interface of β-Al<sub>0.5</sub>In<sub>0.25</sub>Ga<sub>1.25</sub>O<sub>3</sub> with β-Al<sub>0.75</sub>In<sub>0.25</sub>GaO<sub>3</sub> on β-Al<sub>0.25</sub>Ga<sub>1.75</sub>O<sub>3</sub>(010) by an ML model of a dielectric-dependent hybrid+SOC (remark: this method failed a lab check) => valence band offset ΔE<sub>v</sub> (positive if lower in the second layer) 0.08 eV
interface of β-AlIn<sub>0.25</sub>Ga<sub>0.75</sub>O<sub>3</sub> with β-(In<sub>0.25</sub>Ga<sub>0.75</sub>)<sub>2</sub>O<sub>3</sub> on β-Ga<sub>2</sub>O<sub>3</sub>(−201) by an ML model of a dielectric-dependent hybrid+SOC (remark: this method failed a lab check) => valence band offset ΔE<sub>v</sub> (positive if lower in the second layer) -0.40 eV
β-Al0.75Ga1.25O3/β-ScGaO3 on β-Ga2O3(−201) by an ML model of a dielectric-dependent hybrid+SOC (remark: this method failed a lab check) => valence band offset ΔE<sub>v</sub> (positive if lower in the second layer) -0.08 eV
β-Al0.25In0.5Ga1.25O3/β-Al0.25Ga1.75O3 on β-Al0.25Ga1.75O3(−201) by an ML model of a dielectric-dependent hybrid+SOC (remark: this method failed a lab check) => valence band offset ΔE<sub>v</sub> (positive if lower in the second layer) 0.40 eV
interface of CaSnO<sub>3</sub> with CaGeO<sub>3</sub> on LaAlO<sub>3</sub>(001) by an ML model of a dielectric-dependent hybrid+SOC (remark: this method failed a lab check) => valence band offset ΔE<sub>v</sub> (positive if lower in the second layer) -0.35 eV
interface of KTaO<sub>3</sub> with K<sub>0.5</sub>Ag<sub>0.5</sub>Ta<sub>0.25</sub>Nb<sub>0.75</sub>O<sub>3</sub> on KTaO<sub>3</sub>(001) by an ML model of a dielectric-dependent hybrid+SOC (remark: this method failed a lab check) => valence band offset ΔE<sub>v</sub> (positive if lower in the second layer) -0.43 eV
interface of NaSbO<sub>3</sub> with KTa<sub>0.5</sub>Nb<sub>0.5</sub>O<sub>3</sub> on CaTiO<sub>3</sub>(001) by an ML model of a dielectric-dependent hybrid+SOC (remark: this method failed a lab check) => valence band offset ΔE<sub>v</sub> (positive if lower in the second layer) -0.86 eV
interface of β-Al<sub>0.5</sub>In<sub>0.25</sub>Ga<sub>1.25</sub>O<sub>3</sub> with β-(Al<sub>0.375</sub>Ga<sub>0.625</sub>)<sub>2</sub>O<sub>3</sub> on β-AlGaO<sub>3</sub>(010) by an ML model of a dielectric-dependent hybrid+SOC (remark: this method failed a lab check) => valence band offset ΔE<sub>v</sub> (positive if lower in the second layer) 0.13 eV
BiAl0.5Sc0.5O3/SrTiO3 on Sr0.5Pb0.5Sn0.5Ti0.5O3(001) by an ML model of a dielectric-dependent hybrid+SOC (remark: this method failed a lab check) => valence band offset ΔE<sub>v</sub> (positive if lower in the second layer) 0.32 eV
interface of Ba<sub>0.5</sub>Ca<sub>0.5</sub>SnO<sub>3</sub> with Ba<sub>0.5</sub>Pb<sub>0.5</sub>Zr<sub>0.75</sub>Ge<sub>0.25</sub>O<sub>3</sub> on La<sub>0.5</sub>Bi<sub>0.5</sub>InO<sub>3</sub>(001) by an ML model of a dielectric-dependent hybrid+SOC (remark: this method failed a lab check) => valence band offset ΔE<sub>v</sub> (positive if lower in the second layer) -1.10 eV
β-Al0.75Ga1.25O3/β-AlGaO3 on β-Al0.25Ga1.75O3(−201) by an ML model of a dielectric-dependent hybrid+SOC (remark: this method failed a lab check) => valence band offset ΔE<sub>v</sub> (positive if lower in the second layer) 0.08 eV
interface of KTa<sub>0.5</sub>Sb<sub>0.5</sub>O<sub>3</sub> with Y<sub>0.5</sub>Bi<sub>0.5</sub>ScO<sub>3</sub> on KTaO<sub>3</sub>(001) by an ML model of a dielectric-dependent hybrid+SOC (remark: this method failed a lab check) => valence band offset ΔE<sub>v</sub> (positive if lower in the second layer) -1.31 eV
β-AlGaO3/β-Al0.25In0.5Ga1.25O3 on β-Al0.25Ga1.75O3(010) by an ML model of a dielectric-dependent hybrid+SOC (remark: this method failed a lab check) => valence band offset ΔE<sub>v</sub> (positive if lower in the second layer) -0.18 eV
SrZrO3/Ba0.5Pb0.5TiO3 on La0.5Bi0.5ScO3(001) by an ML model of a dielectric-dependent hybrid+SOC (remark: this method failed a lab check) => valence band offset ΔE<sub>v</sub> (positive if lower in the second layer) -1.35 eV
interface of β-Al<sub>0.25</sub>In<sub>0.25</sub>Ga<sub>1.5</sub>O<sub>3</sub> with β-Al<sub>0.75</sub>In<sub>0.5</sub>Ga<sub>0.75</sub>O<sub>3</sub> on β-Al<sub>0.75</sub>In<sub>0.25</sub>GaO<sub>3</sub>(001) by an ML model of a dielectric-dependent hybrid+SOC (remark: this method failed a lab check) => valence band offset ΔE<sub>v</sub> (positive if lower in the second layer) -0.09 eV
interface of β-AlGaO<sub>3</sub> with β-Al<sub>0.75</sub>In<sub>0.25</sub>GaO<sub>3</sub> on β-AlIn<sub>0.25</sub>Ga<sub>0.75</sub>O<sub>3</sub>(010) by an ML model of a dielectric-dependent hybrid+SOC (remark: this method failed a lab check) => valence band offset ΔE<sub>v</sub> (positive if lower in the second layer) -0.03 eV
interface of β-(Al<sub>0.75</sub>In<sub>0.25</sub>)<sub>2</sub>O<sub>3</sub> with β-Al<sub>1.25</sub>In<sub>0.5</sub>Ga<sub>0.25</sub>O<sub>3</sub> on β-Al<sub>0.75</sub>In<sub>0.5</sub>Ga<sub>0.75</sub>O<sub>3</sub>(−201) by an ML model of a dielectric-dependent hybrid+SOC (remark: this method failed a lab check) => valence band offset ΔE<sub>v</sub> (positive if lower in the second layer) -0.13 eV
K0.5Ag0.5TaO3/AgNbO3 on AgTaO3(001) by an ML model of a dielectric-dependent hybrid+SOC (remark: this method failed a lab check) => valence band offset ΔE<sub>v</sub> (positive if lower in the second layer) -0.61 eV
CaSnO3/LaAlO3 on LaScO3(001) by an ML model of a dielectric-dependent hybrid+SOC (remark: this method failed a lab check) => valence band offset ΔE<sub>v</sub> (positive if lower in the second layer) -0.80 eV
Ba0.5Sr0.5Hf0.25Sn0.75O3/Sr0.5Pb0.5ZrO3 on Ba0.5Sr0.5Hf0.25Sn0.75O3(001) by an ML model of a dielectric-dependent hybrid+SOC (remark: this method failed a lab check) => valence band offset ΔE<sub>v</sub> (positive if lower in the second layer) -1.47 eV
interface of Sr<sub>0.5</sub>Pb<sub>0.5</sub>HfO<sub>3</sub> with BaHf<sub>0.25</sub>Ti<sub>0.75</sub>O<sub>3</sub> on KTaO<sub>3</sub>(001) by an ML model of a dielectric-dependent hybrid+SOC (remark: this method failed a lab check) => valence band offset ΔE<sub>v</sub> (positive if lower in the second layer) 0.80 eV
β-Al0.25In0.25Ga1.5O3/β-In0.25Ga1.75O3 on β-Al1.5In0.5O3(−201) by an ML model of a dielectric-dependent hybrid+SOC (remark: this method failed a lab check) => valence band offset ΔE<sub>v</sub> (positive if lower in the second layer) -0.03 eV
interface of SrZr<sub>0.75</sub>Hf<sub>0.25</sub>O<sub>3</sub> with KTaO<sub>3</sub> on KTaO<sub>3</sub>(001) by an ML model of a dielectric-dependent hybrid+SOC (remark: this method failed a lab check) => valence band offset ΔE<sub>v</sub> (positive if lower in the second layer) -0.23 eV
interface of NaNbO<sub>3</sub> with Ba<sub>0.5</sub>Sr<sub>0.5</sub>Zr<sub>0.75</sub>Sn<sub>0.25</sub>O<sub>3</sub> on KNbO<sub>3</sub>(001) by an ML model of a dielectric-dependent hybrid+SOC (remark: this method failed a lab check) => valence band offset ΔE<sub>v</sub> (positive if lower in the second layer) 0.53 eV